ML estimates.

We ran ML-r²SCAN with HSE06 band edges on the point defect Al(i) in AlSm3O6 in Cmc21 (at the allowed chemical potentials that minimize its formation energy) (remark: further charges may be stable) and found that its formation energy at the VBM for charge state +2 is -2.98 eV.
We ran ML-r²SCAN with HSE06 band edges on the point defect Co(Ga) in InGa7P8 in F-43m (at the allowed chemical potentials that minimize its formation energy) (remark: further charges may be stable) and found that its formation energy at the VBM for charge state +2 is 2.08 eV.
When S vacancy in Cd2TeS in R3m (in the growth that favours it most) is calculated with ML-r²SCAN+rVV10 with HSE06 band edges (remark: further charges may be stable), the formation energy at the VBM for charge state +2 is 0.67 eV.
When the point defect Ca(Ga) in GaCa3N3 in P21/c (at the allowed chemical potentials that minimize its formation energy) is calculated with ML-r²SCAN with HSE06 band edges (remark: further charges may be stable), the formation energy at the VBM for charge state +2 is 1.91 eV.